Surrogate-model predictions

c-In2O3, nearest-neighbor C_i–F_O pair by ML-predicted HSE06 hybrid DFT -> Eb (neutral pair from neutral constituents, energy cost of separating the pair) 0.38 eV